According to ML-DFT (r2SCAN), tetragonal YSbS4 (space group I41/acd, tetragonal) (for T = 300 K) has a 100 × κC/(κP + κC) of 21.6.